Estimated by a model fitted to DFT

According to ML-r2SCAN+rVV10, Im-3m Na(100) on Pbam Ru5Si3(010) has a work of separation of 1.61 J/m2.

According to ML-r2SCAN+rVV10, C2/c Cu6Sn5(100) on Fm-3m Pd(111) has a work of separation of 3.25 J/m2.